ML-r2SCAN+rVV10 with HSE06 band edges predicts that trigonal Se(101̄0) covered by monoclinic SrBi₂O₄(100) has a valence band step from the substrate to the film of -0.42 eV. ML-HSE06 hybrid DFT predicts that Fe substituting for vanadium in Li₃VO₄·6H₂O (R3) (remark: further charges may be stable) has an ε(-/0) − E_v of 2.80 eV.